Values estimated by a neural network for possibly hypothetical materials (not calculations).

ML-r²SCAN+rVV10 with HSE06 band edges gives P on Li's site in Li5SiP3 in Cc (remark: further charges may be stable) a donor level (+/0) above E_v of 0.96 eV. ML-r²SCAN predicts that a WTi/a-Al₂O₃ gate stack, interfacial oxygen 7 nm⁻² (remark: a learned potential made the glass; this method failed a lab check) has an effective workfunction Φ_eff of 4.08 eV. ML-r²SCAN predicts that tetragonal BaPdIn₂Ga in I4mm, tetragonal has a free-carrier plasma frequency of 4.99 eV. an ML model of a learned potential gives Ge₄₉S₃₆Ga₁₀Si₅ glass a volumetric mass density of 3.87 g/cm3.